GaAs/Al₀.₆₈₇₅Ga₀.₃₁₂₅As₀.₆₈₇₅Sb₀.₃₁₂₅ interface, coherently strained to (001)-oriented AlAs₀.₂₅Sb₀.₇₅; ML-HSE06 + spin-orbit coupling (remark: this method failed a lab check); valence band offset ΔE_v (positive if lower in Al₀.₆₈₇₅Ga₀.₃₁₂₅As₀.₆₈₇₅Sb₀.₃₁₂₅): 0.20 eV
GaAs₀.₂₅P₀.₇₅/ZnSe interface, coherently strained to (001)-oriented GaAs; ML-HSE06 + spin-orbit coupling (remark: this method failed a lab check); valence band offset ΔE_v (positive if lower in ZnSe): 0.67 eV
ZnS₀.₂₅Se₀.₄₃₇₅Te₀.₃₁₂₅/In₀.₅₆₂₅Al₀.₄₃₇₅P interface, coherently strained to (001)-oriented In₀.₁₂₅Al₀.₈₇₅As; ML-HSE06 + spin-orbit coupling (remark: this method failed a lab check); valence band offset ΔE_v (positive if lower in In₀.₅₆₂₅Al₀.₄₃₇₅P): 0.20 eV
In₀.₂₅Ga₀.₇₅As₀.₈₇₅Sb₀.₁₂₅/InP interface, coherently strained to (001)-oriented InP; ML-HSE06 + spin-orbit coupling (remark: this method failed a lab check); valence band offset ΔE_v (positive if lower in InP): 0.62 eV
In₀.₄₃₇₅Ga₀.₅₆₂₅As₀.₉₃₇₅Sb₀.₀₆₂₅/Al₀.₃₁₂₅Ga₀.₆₈₇₅As₀.₄₃₇₅Sb₀.₅₆₂₅ interface, coherently strained to (001)-oriented InP; ML-HSE06 + spin-orbit coupling (remark: this method failed a lab check); valence band offset ΔE_v (positive if lower in Al₀.₃₁₂₅Ga₀.₆₈₇₅As₀.₄₃₇₅Sb₀.₅₆₂₅): -0.22 eV
In₀.₀₆₂₅Al₀.₀₆₂₅Ga₀.₈₇₅Sb/InAs interface, coherently strained to (001)-oriented InP; ML-HSE06 + spin-orbit coupling (remark: this method failed a lab check); valence band offset ΔE_v (positive if lower in InAs): 0.72 eV
In0.0625Al0.4375Ga0.5N/Al0.125Ga0.875N on GaN(10−10); ML-HSE06 + spin-orbit coupling (remark: this method failed a lab check); valence band offset ΔE_v (positive if lower in Al₀.₁₂₅Ga₀.₈₇₅N): -0.15 eV
GaAs₀.₃₁₂₅Sb₀.₆₈₇₅/In₀.₅Al₀.₄₃₇₅Ga₀.₀₆₂₅As interface, coherently strained to (110)-oriented In₀.₃₇₅Al₀.₆₂₅As; ML-HSE06 + spin-orbit coupling (remark: this method failed a lab check); valence band offset ΔE_v (positive if lower in In₀.₅Al₀.₄₃₇₅Ga₀.₀₆₂₅As): 0.88 eV
Al₀.₇₅Ga₀.₂₅As₀.₃₁₂₅P₀.₆₈₇₅/AlAs interface, coherently strained to (001)-oriented InP; ML-HSE06 + spin-orbit coupling (remark: this method failed a lab check); valence band offset ΔE_v (positive if lower in AlAs): 0.02 eV
Ge/Al₀.₈₁₂₅Ga₀.₁₈₇₅Sb interface, coherently strained to (001)-oriented GaSb; ML-HSE06 + spin-orbit coupling (remark: this method failed a lab check); valence band offset ΔE_v (positive if lower in Al₀.₈₁₂₅Ga₀.₁₈₇₅Sb): 0.55 eV
Hg₀.₃₇₅Zn₀.₆₂₅S₀.₆₂₅Se₀.₃₇₅/Hg₀.₃₁₂₅Zn₀.₆₈₇₅Se interface, coherently strained to (110)-oriented Zn₀.₃₁₂₅Cd₀.₆₈₇₅Se; ML-HSE06 + spin-orbit coupling (remark: this method failed a lab check); valence band offset ΔE_v (positive if lower in Hg₀.₃₁₂₅Zn₀.₆₈₇₅Se): -0.14 eV
Si0.625Ge0.34375Sn0.03125/Si0.25Ge0.75 on Si0.5Ge0.5(001); ML-HSE06 + spin-orbit coupling (remark: this method failed a lab check); valence band offset ΔE_v (positive if lower in Si₀.₂₅Ge₀.₇₅): -0.31 eV
In₀.₄₃₇₅Al₀.₅₆₂₅As₀.₈₇₅P₀.₁₂₅/Al₀.₅₆₂₅Ga₀.₄₃₇₅As interface, coherently strained to (001)-oriented InAs₀.₁₅₆P₀.₈₄₄; ML-HSE06 + spin-orbit coupling (remark: this method failed a lab check); valence band offset ΔE_v (positive if lower in Al₀.₅₆₂₅Ga₀.₄₃₇₅As): -0.19 eV
In₀.₅Al₀.₅As₀.₆₈₇₅P₀.₃₁₂₅/Hg₀.₂₅Zn₀.₃₇₅Mg₀.₃₇₅S₀.₄₃₇₅Se₀.₅₆₂₅ interface, coherently strained to (001)-oriented In₀.₈₇₅Al₀.₁₂₅As; ML-HSE06 + spin-orbit coupling (remark: this method failed a lab check); valence band offset ΔE_v (positive if lower in Hg₀.₂₅Zn₀.₃₇₅Mg₀.₃₇₅S₀.₄₃₇₅Se₀.₅₆₂₅): 0.67 eV
CdS₀.₅Se₀.₅/In₀.₆₈₇₅Ga₀.₃₁₂₅As interface, coherently strained to (110)-oriented InP; ML-HSE06 + spin-orbit coupling (remark: this method failed a lab check); valence band offset ΔE_v (positive if lower in In₀.₆₈₇₅Ga₀.₃₁₂₅As): -1.07 eV
In₀.₅Al₀.₅P/Hg₀.₀₆₂₅Zn₀.₉₃₇₅S₀.₈₁₂₅Te₀.₁₈₇₅ interface, coherently strained to (001)-oriented ZnSe; ML-HSE06 + spin-orbit coupling (remark: this method failed a lab check); valence band offset ΔE_v (positive if lower in Hg₀.₀₆₂₅Zn₀.₉₃₇₅S₀.₈₁₂₅Te₀.₁₈₇₅): 0.07 eV
GaN/In₀.₀₆₂₅Al₀.₈₇₅Ga₀.₀₆₂₅N interface, coherently strained to (0001)-oriented AlN; ML-HSE06 + spin-orbit coupling (remark: this method failed a lab check); valence band offset ΔE_v (positive if lower in In₀.₀₆₂₅Al₀.₈₇₅Ga₀.₀₆₂₅N): 0.69 eV
Ge/In0.5625Al0.1875Ga0.25As on AlAs(110); ML-HSE06 + spin-orbit coupling (remark: this method failed a lab check); valence band offset ΔE_v (positive if lower in In₀.₅₆₂₅Al₀.₁₈₇₅Ga₀.₂₅As): 0.45 eV
InAs/In₀.₈₁₂₅Al₀.₁₈₇₅As₀.₆₈₇₅P₀.₃₁₂₅ interface, coherently strained to (001)-oriented GaAs₀.₃₁₂₅P₀.₆₈₇₅; ML-HSE06 + spin-orbit coupling (remark: this method failed a lab check); valence band offset ΔE_v (positive if lower in In₀.₈₁₂₅Al₀.₁₈₇₅As₀.₆₈₇₅P₀.₃₁₂₅): 0.34 eV
AlSb/Hg₀.₁₈₇₅Zn₀.₈₁₂₅Se₀.₂₅Te₀.₇₅ interface, coherently strained to (001)-oriented InAs; ML-HSE06 + spin-orbit coupling (remark: this method failed a lab check); valence band offset ΔE_v (positive if lower in Hg₀.₁₈₇₅Zn₀.₈₁₂₅Se₀.₂₅Te₀.₇₅): 0.35 eV
Al₀.₆₂₅Ga₀.₃₇₅P/Si₀.₇₅Ge₀.₂₅ interface, coherently strained to (001)-oriented GaAs; ML-HSE06 + spin-orbit coupling (remark: this method failed a lab check); valence band offset ΔE_v (positive if lower in Si₀.₇₅Ge₀.₂₅): -0.69 eV
In₀.₁₂₅Al₀.₁₈₇₅Ga₀.₆₈₇₅As/Al₀.₃₇₅Ga₀.₆₂₅As interface, coherently strained to (110)-oriented GaAs; ML-HSE06 + spin-orbit coupling (remark: this method failed a lab check); valence band offset ΔE_v (positive if lower in Al₀.₃₇₅Ga₀.₆₂₅As): 0.18 eV
In₀.₀₆₂₅Al₀.₆₂₅Ga₀.₃₁₂₅Sb/Cd₀.₀₆₂₅Zn₀.₉₃₇₅S₀.₃₇₅Te₀.₆₂₅ interface, coherently strained to (001)-oriented GaSb; ML-HSE06 + spin-orbit coupling (remark: this method failed a lab check); valence band offset ΔE_v (positive if lower in Cd₀.₀₆₂₅Zn₀.₉₃₇₅S₀.₃₇₅Te₀.₆₂₅): 0.64 eV
In₀.₃₁₂₅Ga₀.₆₈₇₅As₀.₃₁₂₅Sb₀.₆₈₇₅/InAs₀.₅₆₂₅Sb₀.₄₃₇₅ interface, coherently strained to (001)-oriented In₀.₁₂₅Al₀.₈₇₅Sb; ML-HSE06 + spin-orbit coupling (remark: this method failed a lab check); valence band offset ΔE_v (positive if lower in InAs₀.₅₆₂₅Sb₀.₄₃₇₅): 0.15 eV
In0.0625Al0.1875Ga0.75As0.1875Sb0.8125/Al0.6875Ga0.3125Sb on GaSb(001); ML-HSE06 + spin-orbit coupling (remark: this method failed a lab check); valence band offset ΔE_v (positive if lower in Al₀.₆₈₇₅Ga₀.₃₁₂₅Sb): 0.17 eV
In0.625Al0.0625Ga0.3125Sb/InAs0.9375Sb0.0625 on GaSb(001); ML-HSE06 + spin-orbit coupling (remark: this method failed a lab check); valence band offset ΔE_v (positive if lower in InAs₀.₉₃₇₅Sb₀.₀₆₂₅): 0.70 eV
Al₀.₀₆₂₅Ga₀.₉₃₇₅As/In₀.₃₁₂₅Ga₀.₆₈₇₅As interface, coherently strained to (110)-oriented GaAs; ML-HSE06 + spin-orbit coupling (remark: this method failed a lab check); valence band offset ΔE_v (positive if lower in In₀.₃₁₂₅Ga₀.₆₈₇₅As): -0.21 eV
In₀.₃₁₂₅Ga₀.₆₈₇₅As₀.₃₁₂₅Sb₀.₆₈₇₅/InP interface, coherently strained to (001)-oriented InP; ML-HSE06 + spin-orbit coupling (remark: this method failed a lab check); valence band offset ΔE_v (positive if lower in InP): 1.14 eV
In₀.₁₈₇₅Ga₀.₈₁₂₅As₀.₅₆₂₅P₀.₄₃₇₅/In₀.₈₇₅Al₀.₁₂₅P interface, coherently strained to (001)-oriented GaAs; ML-HSE06 + spin-orbit coupling (remark: this method failed a lab check); valence band offset ΔE_v (positive if lower in In₀.₈₇₅Al₀.₁₂₅P): 0.23 eV
CdSe/Hg₀.₃₇₅Mg₀.₆₂₅Se interface, coherently strained to (001)-oriented ZnTe; ML-HSE06 + spin-orbit coupling (remark: this method failed a lab check); valence band offset ΔE_v (positive if lower in Hg₀.₃₇₅Mg₀.₆₂₅Se): 0.15 eV
ZnS0.9375Te0.0625/In0.5625Ga0.4375P on In0.375Ga0.625P(001); ML-HSE06 + spin-orbit coupling (remark: this method failed a lab check); valence band offset ΔE_v (positive if lower in In₀.₅₆₂₅Ga₀.₄₃₇₅P): -0.58 eV
Al₀.₇₅Ga₀.₂₅As/Si₀.₁₂₅Ge₀.₈₇₅ interface, coherently strained to (110)-oriented Ge; ML-HSE06 + spin-orbit coupling (remark: this method failed a lab check); valence band offset ΔE_v (positive if lower in Si₀.₁₂₅Ge₀.₈₇₅): -1.01 eV